Estimates for ideal, clean interfaces

Q: What does estimated r2SCAN+rVV10 give for a film of Sr(10-10) on PtCoO2(11-20)?
A: The work of separation is 2.6 J/m^2.

Task: estimate the estimated r2SCAN+rVV10 result for P6/mmm YSi2(10-10) on Fm-3m DyH2(110).
Answer: work of separation 1.4 J/m^2

Q: What does estimated r2SCAN+rVV10 give for a film of LaSe(100) on Ti4O5(100)?
A: The work of separation is 1.3 J/m^2.

Q: What does estimated r2SCAN+rVV10 give for a film of SrPd5(10-10) on HgPo(100)?
A: The work of separation is 2.4 J/m^2.